# Values estimated by a neural network for known or invented materials

crystal  theory  remark  density [g/cm³]
glassy Zr–Si–Ge–O (26 at.% Zr, 5.7 at.% Si, 1.7 at.% Ge and 66.7 at.% O)  ML-r2SCAN+rVV10  a learned potential made the glass  4.91
glassy Zr–La–Ti–O (25.6 at.% Zr, 7.3 at.% La, 1.7 at.% Ti and 65.5 at.% O)  ML-r2SCAN+rVV10  a learned potential made the glass  5.61